Machine-learning estimates, not calculations

We ran estimated r²SCAN+rVV10 on P63/mmc Ta2AlC(0001) on R-3m Sr3P2O8(01-12) (remark: this method failed a lab check: work of separation) and found that its work per unit area to separate the interface into two free surfaces is 1.15 J/m^2.

We ran estimated r²SCAN+rVV10 on ScPdSb(110) on a RuSb2(110) substrate and found that its work per unit area to separate the interface into two free surfaces is 1.62 J/m^2.

When Mg(0001) on an InSe(0001) [P63/mmc] substrate is calculated with estimated r²SCAN+rVV10 (remark: this method failed a lab check: work of separation), the work per unit area to separate the interface into two free surfaces is 0.29 J/m^2.

When Gd2BiO2(103) on a Fe3Al2Si4(001) substrate is calculated with estimated r²SCAN+rVV10, the work per unit area to separate the interface into two free surfaces is 1.87 J/m^2.

When BaO(110) with a La(111) overlayer is calculated with estimated r²SCAN+rVV10 (remark: this method failed a lab check: a work of adhesion's change between two substrates), the reversible work per unit area to separate the interface into two free surfaces is 1.51 J/m^2.

We ran estimated r²SCAN+rVV10 on ZnIn2Te4(100) on a ZnAl2Te4(100) substrate and found that its work per unit area to separate the interface into two free surfaces is 1.2 J/m^2.

When R3m NiS(02-21) on F-43m SiGe(110) is calculated with estimated r²SCAN+rVV10 (remark: this method failed a lab check: work of separation), the work per unit area to separate the interface into two free surfaces is 1.86 J/m^2.

We ran estimated r²SCAN+rVV10 on K(100) on a LaCd(110) substrate and found that its work per unit area to separate the interface into two free surfaces is 0.54 J/m^2.